Calculated results with some random noise added

Within approximate HSE06, Al on Si's site next to P on Si's site in hafnon (HfSiO4) (remark: Al_Si–P_Si(-4) has rearranged away from the named sites; some electrons of Al_Si–P_Si(-4) may be the host's own; some electrons of P_Si(-3) may be the host's own) is found to have a binding energy (positive if they attract) (Al_Si(-1) + P_Si(-3) → Al_Si–P_Si(-4)) of -0.83 eV. Within approximate HSE06, Be at a Ga site paired with a vacant N site in wurtzite GaN is found to have a binding energy (positive if they attract) (between neutral defects) of 3.64 eV. A vacant Mg site as a nearest neighbour of substitutional F on the O site in periclase (MgO) was studied in approximate HSE06, where its binding energy (positive if they attract) (F_O(+1) + v_Mg(0) → F_O–v_Mg(+1)) equals 0.59 eV. Within approximate HSE06, a nearest-neighbor pair of a missing O atom and an Al atom occupying a Ga site in beta-Ga2O3 (remark: Al_Ga–v_O(+2) has rearranged away from the named sites) is found to have a fixed-charge binding energy for Al_Ga(0) + v_O(+2) → Al_Ga–v_O(+2) of 0.23 eV. A single F interstitial immediately neighbouring substitutional N on the O site in InGaZnO4 (P2/m) (an ordered alloy) was studied in approximate HSE06 (remark: N_O–F_i(+2) can rearrange into a lower defect; N_O–F_i can rearrange into a lower defect; N_O(+5) may not be converged; F_i can rearrange into a lower defect), where its Fermi-level-dependent binding energy at the valence band's top equals -1.7 eV. The nearest-neighbour pair of Hf occupying one La site and a single La vacancy in A-La2O3 was studied in approximate HSE06 (remark: Hf_La–v_La(-4) may not be converged), where its binding energy when E_F lies at the conduction band's bottom equals 0.14 eV. A V_Zn vacancy beside the Zn vacancy in zinc-blende ZnSe (F-43m) was studied in approximate HSE06 (remark: v_Zn–v_Zn(0) can rearrange into a lower defect; the host may rearrange around v_Zn–v_Zn(0); v_Zn–v_Zn can rearrange into a lower defect), where its reaction energy gain for v_Zn(0) + v_Zn(0) → v_Zn–v_Zn(0) equals 1.42 eV. Within approximate HSE06, substitutional N on the C sublattice beside Be replacing a Si atom in 4H-SiC is found to have a binding energy (positive if they attract) (Be_Si(-1) + N_C(+1) → Be_Si–N_C(0)) of 1.27 eV. A silver atom occupying a zinc site next to sodium on the zinc site in wurtzite ZnO (P63mc) was studied in approximate HSE06 (remark: a level of Na_Zn may be missing), where its binding energy of the neutral pair equals 0.85 eV. The B_Si-H_i complex in Si2N2O (Cmc21) was studied in approximate HSE06, where its reaction energy gain for B_Si(0) + H_i(+1) → B_Si–H_i(+1) equals 0.59 eV. The V_O defect adjacent to an extra H atom between lattice sites in quartz-type GeO2 was studied in approximate HSE06 (remark: the host may rearrange around H_i(-1)), where its complex binding energy for total charge -1 equals 0.27 eV. The F_O substitutional defect with substitutional N on the O site as its nearest neighbour in zircon (ZrSiO4) was studied in approximate HSE06, where its charge-conserving binding energy for F_O(+1) + N_O(0) → F_O–N_O(+1) equals 0.28 eV. Tungsten replacing a hafnium atom beside carbon replacing an oxygen atom in m-HfO2 was studied in approximate HSE06 (remark: C_O–W_Hf can rearrange into a lower defect), where its pair binding energy for a Fermi level at mid-gap equals 2.88 eV. Within approximate HSE06, the nearest-neighbour configuration of the Hf-on-Al substitution and one Ca atom in place of a host Al atom in alpha-Al2O3 is found to have a binding energy (positive if they attract) (between neutral defects) of 6.6 eV. A vacancy left by a missing Si atom adjacent to Bi at a site normally held by Si in diamond cubic Si (Fd-3m) was studied in approximate HSE06, where its neutral-state association energy equals 2.09 eV. Si on Y's site next to Zr on Y's site in bixbyite Y2O3 was studied in approximate HSE06, where its binding energy (positive if they attract) (Si_Y(-1) + Zr_Y(+1) → Si_Y–Zr_Y(0)) equals 0.75 eV.